Rough figures, taken from calculations and perturbed at random

With approximate HSE06, we obtain for N at a site normally held by O and Cl on the O sublattice on neighbouring sites in monoclinic ZrO2 (remark: the host may rearrange around Cl_O–N_O(+2)) a position of the +3/+2 level above the VBM of 1.63 eV. Calculations on the La-on-Ca substitution directly beside the H_i defect in CaF2 [Fm-3m] with approximate HSE06 (remark: La_Ca–H_i(+2) is lower with its parts further apart) yield a transition level above valence band (+2/0) of 5.28 eV. Calculations on a complex of the N-on-O substitution and one N atom in place of a host O atom at nearest-neighbour separation in rutile GeO2 [P42/mnm] with approximate HSE06 (remark: the host may rearrange around N_O–N_O(+4)) yield a transition level above valence band (+4/+3) of 0.5 eV. With approximate HSE06, we obtain for the Ga vacancy beside Hf substituting for In in InGaZnO4 [P2/m] (an ordered alloy) (remark: Hf_In–v_Ga(+2) can rearrange into a lower defect; the host may rearrange around Hf_In–v_Ga(+2); the host may rearrange around Hf_In–v_Ga(+1); Hf_In–v_Ga can rearrange into a lower defect) a +2/+1 ionization level above the VBM of 0.5 eV. With approximate HSE06, we obtain for substitutional Bi on the Si sublattice next to Se substituting for Si in silicon a +1/0 ionization level above the VBM of 0.86 eV.